Estimates, from a fitted model

# ML-estimated highest phonon frequency [cm⁻¹]; ML-estimated thermal conductivity [W/(m K)]
C2/m HfSeTe 210, 2.78
Ba2IrP3 420, 1.82
KLiMoO4 930, 1.95
ZrGe0.95Se0.05O4 810, 6.4
Br6K3O6Rh 700, 0.82
LuNa(CO3)2 1500, 3.09
AsNaO5Ti 970, 3.07
H5Y2 1400, 23.0
Ca3Ir2O7 660, 4.76
Sm2GeNiO6 720, 3.03
H9ReSr 2100, 2.23
AlC2Nb3 640, 16.0
BrErS 300, 2.68
Mg(BrF6)2 700, 1.24
Br5I4KPRu 390, 0.55
Co3O6Si2 980, 4.04
LaP3Rh 440, 3.66
Fm-3m Ca2EuH6 1300, 4.17
Sr0.16Ca0.84FeO2 650, 3.23
Pmn21 Eu2Ge5N8 870, 10.4
O4RuV 800, 7.8
NiSiB6 980, 34.5
Al0.4Ge0.38Si0.02In0.2Te 410, 0.83
P4/mbm InSi2Sm2 340, 13.6